Estimated by a model fitted to DFT

## θ-Al2O3, interstitial F next to a single Mg atom replacing Al
surrogate HSE06 results
remark: shallow levels aren't counted
E(0/-1) − E_VBM: 1.2 eV

## 3C-SiC, Be in place of one Si atom next to Sn in place of one Si atom
ML-estimated HSE06 results
binding energy for E_F pinned at the conduction band's bottom: 0.04 eV

## crystalline InGaZnO4, with Ga and Zn ordered in rows, Ge-on-In substitution paired with Na occupying one Zn site at nearest-neighbour distance
ML-HSE06 results
binding energy in the neutral charge state: 3.09 eV

## α-quartz SiO2, nearest-neighbor pair of an extra, interstitial sodium atom and a lithium interstitial
ML-HSE06 results
energy lowering upon pairing, Li_i(-1) + Na_i(+1) → Li_i–Na_i(0): 2.18 eV

## β-Si3N4 [P63/m], complex of Y substituting for Si and the P_Si substitutional defect at nearest-neighbour separation
ML-HSE06 results
remark: shallow levels aren't counted
thermodynamic charge transition level (0/-2) from the valence band: 4.44 eV

## HfZrO4 [Pc], Mg at a site normally held by Hf and substitutional Ca on the Zr site on neighbouring sites, an ordered alloy
surrogate HSE06 results
neutral complex dissociation energy: 1.34 eV

## wurtzite ZnO, gallium at the oxygen position paired with a vanadium interstitial
surrogate HSE06 results
remark: shallow levels aren't counted
(1+/0) CTL above the VBM: 2.36 eV

## α-quartz GeO2 [P3121], La on the Ge site paired with Nb on the Ge site
ML-HSE06 results
fixed-charge binding energy for La_Ge(-1) + Nb_Ge(0) → La_Ge–Nb_Ge(-1): 0.35 eV